Surrogate-model predictions

Hf(0001) in contact with Li3PO4(110) / estimated r2SCAN+rVV10 (remark: this method failed a lab check: a work of adhesion's change between two substrates) / work of separation: 0.9 J/m²
R-3m PdCoO2(01-12) on C2/m TiO(20-1) / estimated r2SCAN+rVV10 / work of separation: 3.2 J/m²
P42/nmc HgI2(001) on top of R-3m CaGa2As2(11-20) / estimated r2SCAN+rVV10 / work of separation: 0.3 J/m²
Ta(110) in contact with α-cristobalite-type SiO2(111) / estimated r2SCAN+rVV10 (remark: this method failed a lab check: a work of adhesion's change between two substrates) / work of separation: 1.4 J/m²